Q: What does ML-r²SCAN+U give for Ni<sub>3</sub>InIO<sub>8</sub>(11-20) surface (R-3m)?
A: The E<sub>vac</sub> − E<sub>VBM</sub> is 6.36 eV.

Q: What does ML-r2SCAN give for the (001) surface of GaSbTe3 (Pnma)?
A: The E<sub>vac</sub> − E<sub>VBM</sub> is 5.18 eV.

Q: What does ML-r²SCAN+rVV10 give for Ba<sub>2</sub>RhNbO<sub>6</sub>(101) surface (P2<sub>1</sub>2<sub>1</sub>2<sub>1</sub>)?
A: The E<sub>vac</sub> − E<sub>VBM</sub> is 3.48 eV.

Task: estimate the ML-r2SCAN result for MoO<sub>3</sub>(11-20) surface (R-3c).
Answer: E<sub>vac</sub> − E<sub>VBM</sub> 8.08 eV

Task: estimate the ML-r2SCAN result for LiBaSb(10-12) surface (P6<sub>3</sub>/mmc).
Answer: E<sub>vac</sub> − E<sub>VBM</sub> 3.46 eV

Task: estimate the ML-r2SCAN result for the (21-1) surface of La2YScO6 (P21/c).
Answer: E<sub>vac</sub> − E<sub>VBM</sub> 5.64 eV

Task: estimate the ML-r²SCAN+rVV10 result for Sr<sub>3</sub>YbRhO<sub>6</sub>(11-20) surface (R-3c).
Answer: E<sub>vac</sub> − E<sub>VBM</sub> 2.65 eV

Task: estimate the ML-r²SCAN+rVV10 result for the (011) surface of CaLa2SnO6 (P21/c).
Answer: E<sub>vac</sub> − E<sub>VBM</sub> 4.42 eV

Q: What does ML-r2SCAN give for the (100) surface of MgHg3As16 (P-1)?
A: The E<sub>vac</sub> − E<sub>VBM</sub> is 4.78 eV.

Q: What does ML-r²SCAN+rVV10 give for LiBiSnS<sub>4</sub>(100) surface (P4/nnc)?
A: The E<sub>vac</sub> − E<sub>VBM</sub> is 6.41 eV.

Q: What does ML-r²SCAN+rVV10 give for the (011) surface of Mg2Be(CN2)3 (Pc)?
A: The E<sub>vac</sub> − E<sub>VBM</sub> is 5.79 eV.

Task: estimate the ML-r²SCAN+U+rVV10 result for La<sub>2</sub>TiO<sub>5</sub>(210) surface (Pnma).
Answer: E<sub>vac</sub> − E<sub>VBM</sub> 6.08 eV